Predictions of a model fitted to DFT for materials that may not exist (not first-principles results)

| Formula | Symmetry | Case | Method | Isotopically pure lattice thermal conductivity [W/(m K)] |
|---|---|---|---|---|
| Zr2VPtBi2 | I-42d | at 300 K | ML-r2SCAN meta-GGA | 6.8 |
| Co3Se3Br2F9 | C2/m | at 300 K | ML-r2SCAN+rVV10 | 1.75 |